# Predictions of a model fitted to DFT for materials that may not exist

Within ML-r2SCAN+rVV10 shifted to the HSE06 gap, orthorhombic Mg1 S2 Zn1 (#62) is found to have a refractive index at 589 nm (along c) of 2.16.
tetragonal Al2 As4 Cd1 Ge1 (#121) (at a temperature of 300 K) was studied in ML-r²SCAN, where its lattice thermal conductivity in 100 nm grains equals 5.6 W/(m K).
Within ML-r2SCAN+rVV10, AgBr (P4/nmm) is found to have an estimated least direct gap slope with log volume of 1.69 eV.
tetragonal In8 Sc3 Sn2 Y3 (#123) was studied in ML-r²SCAN, where its interband ε2 (1.25 eV) equals 33.8.
orthorhombic La2 Se5 (#63) was studied in ML-r2SCAN+rVV10, where its elastic constant (C33) equals 115 GPa.
Within ML-r²SCAN, hexagonal Co1 In3 Ir2 Y3 (#189) is found to have a cohesive energy with spin-orbit coupling of 4.69 eV/atom.
Within ML-r²SCAN, tetragonal Co1 Hf6 Mn1 (#139) is found to have a states at Fermi level of 0.81 per eV per atom.
triclinic Cl6 H28 Mn1 N4 Zn16 (#2) was studied in ML-r2SCAN+rVV10, where its estimated gap slope with log volume equals 0.19 eV.
tetragonal Al1 Cu2 Ga2 Mn3 Rh4 (#123) was studied in ML-r²SCAN, where its interband ε2 (2 eV) equals 20.1.
Within ML-r²SCAN, triclinic Au1 Cr1 Ga1 (#2) is found to have a daylight through a 10 nm film of 19.5 %.
tetragonal As2 Ba1 Be2 (#139) was studied in ML-r²SCAN, where its birefringence equals 0.207.
Within ML-r2SCAN with HSE06 band edges, AgZn/4H-SiC(0001) (remark: this method failed a lab check) is found to have a hole barrier of 1.69 eV.
A neutral Rh vacancy in RhAlSi2As4 (Pmn21) was studied in ML-r²SCAN, where its change of the net moment by a vacancy equals 0.004 μB.
cubic Al3 Ni1 O12 Ti1 Y3 (#206) was studied in ML-r²SCAN, where its vibrational free energy (1000 K) equals -174 meV/atom.
Within ML-r²SCAN, rhombohedral Ag1 Sc2 (#166) is found to have a resistivity times mean free path along best axis of 17.9 ×10⁻¹⁶ Ω m².
Within ML-r2SCAN with spin–orbit coupling, LiPH2Se2 (C2/m) is found to have a conduction spin splitting coefficient α of 0.0000 eV Å.